Predictions of a model fitted to DFT for real and hypothetical materials (not simulated directly)

| formula | symmetry | system | theory | remark | result |
|---|---|---|---|---|---|
| ordered Ga1.5Al0.5O3 | R-3 | Zn-on-Al substitution | ML-r2SCAN with HSE06 band edges | further charges may be stable | charge-state transition level (0/−) referenced to the VBM 1.45 eV |
| interface between Pb and AlGaN2 (0001) | - | - | ML-r2SCAN with HSE06 band edges | this method failed a lab check | E_c − E_F at the interface 1.52 eV |
| calcium titanium oxide (CaTi2O4) | Pnma | - | ML-r2SCAN+U | without LO-TO splitting | top zone-centre optical mode 670 cm⁻¹ |
| Nb(110) on ZrSi(210) (FeB structure) | - | - | ML-r2SCAN+rVV10 | this method failed a lab check | W_sep 3.61 J m⁻² |
| amorphous SiLaBOx (Si:La:B = 77:16:7) | - | - | ML-r2SCAN+rVV10 | a learned potential made the glass | formation energy E_f -3.07 eV/atom |
| KNaLiNiWO6 | P4122 | (110) surface | ML-DFT (r2SCAN) | - | γ_surf 0.69 J m⁻² |
| Ca4TiGe3O12(01-12) surface | R-3 | - | ML-DFT (r2SCAN) | - | valence band maximum below the vacuum level 5.68 eV |
| indium silicide (In7Si) | P21/m | - | ML-DFT (r2SCAN) | - | ρ(300 K) 23.9 uOhm cm |